Surrogate-model predictions

We ran estimated r2SCAN+rVV10 on tetragonal TaAs(001) covered by monoclinic NbAs2(10-1) and found that its work of separation is 3.14 J m-2. When cubic Sc3InN(110) covered by monoclinic Ta6S(001) is calculated with estimated r2SCAN+rVV10, the work of separation is 3.29 J m-2. When P63/mmc MoTe2(0001) on Fd-3m C(110) is calculated with estimated r2SCAN+rVV10, the work of separation is 0.45 J m-2. When hexagonal LaGa2(0001) covered by D88 Ti5Si3(0001) is calculated with estimated r2SCAN+rVV10, the work of separation is 3.44 J m-2. When tetragonal AgIn5Se8(001) covered by cubic CuBr(100) is calculated with estimated r2SCAN+rVV10, the work of separation is 0.49 J m-2. When cubic HfRu(111) covered by WC-type ZrTe(10-10) is calculated with estimated r2SCAN+rVV10, the work of separation is 2.3 J m-2. We ran estimated r2SCAN+rVV10 on tetragonal Hf3Si2(100) covered by hexagonal close-packed Lu(10-11) and found that its work of separation is 3.3 J m-2. When Pnma CaTiO3(001) on I4/mmm Ba2PbO4(110) is calculated with estimated r2SCAN+rVV10, the work of separation is 1.24 J m-2.